Surrogate-model predictions

At the estimated r2SCAN+rVV10 level, a film of hexagonal Zr5Ge3(10-10) on hexagonal ruthenium(10-10) shows an interfacial work of separation of 4.84 J m⁻².
According to estimated r2SCAN+rVV10, copper(111)/molybdenum monoboride (110) (α-MoB structure) (remark: this method has passed no lab check, and failed one on pairs that react) has an interfacial work of separation of 3.48 J m⁻².
According to estimated r2SCAN+rVV10, palladium(001)/sodium chloride (110) (rock salt structure) (remark: this method failed a lab check: a work of adhesion's change between two substrates) has an interfacial work of separation of 0.74 J m⁻².
At the estimated r2SCAN+rVV10 level, a film of hexagonal YCu5(11-21) on cubic iron(110) shows an interfacial work of separation of 3.52 J m⁻².
According to estimated r2SCAN+rVV10, silver(001)/TiAl-terminated Ti3AlC(111) (antiperovskite structure) (remark: this method has passed no lab check, and failed one on pairs that react) has an interfacial work of separation of 2.83 J m⁻².
At the estimated r2SCAN+rVV10 level, a film of orthorhombic copper germanide (100) on cubic zirconium dodecaboride (111) shows an interfacial work of separation of 3.33 J m⁻².
At the estimated r2SCAN+rVV10 level, a film of δ-NbN(100) on tetragonal dititanium nitride (210) shows an interfacial work of separation of 3.39 J m⁻².
At the estimated r2SCAN+rVV10 level, Pnma Pt2Ge3(100) on Pm-3m CoAl(111) shows an interfacial work of separation of 4.23 J m⁻².
At the estimated r2SCAN+rVV10 level, I4/mmm NbGa3(112) on P63mc ZnO(11-20) (remark: this method failed a lab check: work of separation) shows an interfacial work of separation of 1.94 J m⁻².
At the estimated r2SCAN+rVV10 level, a film of L10 NbIr(110) on tetragonal copper indium diselenide (110) (remark: this method failed a lab check: work of separation) shows an interfacial work of separation of 2.4 J m⁻².
According to estimated r2SCAN+rVV10, a film of hexagonal zirconium(0001) on cubic cesium bromide (110) (remark: this method failed a lab check: work of separation) has an interfacial work of separation of 0.64 J m⁻².
According to estimated r2SCAN+rVV10, titanium nitride (001)/gallium oxide (100) (β-gallia structure) (remark: this method failed a lab check: a work of adhesion's change between two substrates) has an interfacial work of separation of 0.79 J m⁻².
According to estimated r2SCAN+rVV10, a film of tetragonal trinickel phosphide (110) on tetragonal zinc germanium phosphide (110) (remark: this method failed a lab check: work of separation) has an interfacial work of separation of 1.82 J m⁻².
At the estimated r2SCAN+rVV10 level, P-3m1 Ni2In3(10-10) on Fm-3m TiN(100) shows an interfacial work of separation of 1.4 J m⁻².
At the estimated r2SCAN+rVV10 level, Pm-3n Nb3Sn(100) on Pm-3m Ba3SnO(100) shows an interfacial work of separation of 2.22 J m⁻².
According to estimated r2SCAN+rVV10, a film of cubic niobium-tin(110) on orthorhombic AlGaN2(100) [wurtzite (11-20)] (remark: this method failed a lab check: work of separation) has an interfacial work of separation of 3.28 J m⁻².
According to estimated r2SCAN+rVV10, a film of hexagonal molybdenum diselenide (0001) on cubic silver bromide (110) has an interfacial work of separation of 0.4 J m⁻².
At the estimated r2SCAN+rVV10 level, Pnma HfSi(210) on I4/mmm In(110) shows an interfacial work of separation of 1.48 J m⁻².
At the estimated r2SCAN+rVV10 level, tungsten(110)/Ta-terminated ditantalum boride (001) (CuAl2 structure) (remark: this method has passed no lab check, and failed one on pairs that react) shows an interfacial work of separation of 5.88 J m⁻².
According to estimated r2SCAN+rVV10, a film of monoclinic HgCdO2(11-1) on monoclinic scandium tantalate (010) has an interfacial work of separation of 1.26 J m⁻².
At the estimated r2SCAN+rVV10 level, R-3m RbSmS2(0001) on R-3m TlErS2(0001) shows an interfacial work of separation of 0.77 J m⁻².
At the estimated r2SCAN+rVV10 level, a film of hexagonal magnesium diboride (10-11) on tetragonal Ba3In2O6(001) (remark: this method failed a lab check: work of separation) shows an interfacial work of separation of 1.21 J m⁻².
According to estimated r2SCAN+rVV10, a film of cubic K2Pt(110) on β-PbF2(110) has an interfacial work of separation of 0.8 J m⁻².
According to estimated r2SCAN+rVV10, a film of hexagonal tantalum diboride (0001) on cubic Nb3Pt(110) has an interfacial work of separation of 5.95 J m⁻².
According to estimated r2SCAN+rVV10, Fm-3m GdSb(100) on P4/nmm ZrSiS(001) has an interfacial work of separation of 1.19 J m⁻².
According to estimated r2SCAN+rVV10, Fm-3m ScSe(100) on I-42m Cu2CdGeTe4(103) (remark: this method failed a lab check: work of separation) has an interfacial work of separation of 0.95 J m⁻².
According to estimated r2SCAN+rVV10, a film of cubic yttrium monoselenide (100) on cubic beryllium selenide (100) (remark: this method failed a lab check: work of separation) has an interfacial work of separation of 0.71 J m⁻².
According to estimated r2SCAN+rVV10, a film of cubic scandium antimonide (100) on half-Heusler yttrium platinum antimonide (100) (remark: this method failed a lab check: work of separation) has an interfacial work of separation of 1.49 J m⁻².
At the estimated r2SCAN+rVV10 level, a film of fcc platinum(111) on α-B6O(0001) (remark: this method failed a lab check: work of separation) shows an interfacial work of separation of 4.61 J m⁻².
At the estimated r2SCAN+rVV10 level, C2/m Ta2Te3(20-1) on P42/mnm CrO2(101) shows an interfacial work of separation of 0.59 J m⁻².
According to estimated r2SCAN+rVV10, a film of cubic SrMg(110) on tetragonal AlGaAs2(100) [zincblende (110)] (remark: this method failed a lab check: work of separation) has an interfacial work of separation of 1.81 J m⁻².
According to estimated r2SCAN+rVV10, a film of tantalum nitride (11-20) [P-62m] on WC-type zirconium monotelluride (10-10) has an interfacial work of separation of 0.4 J m⁻².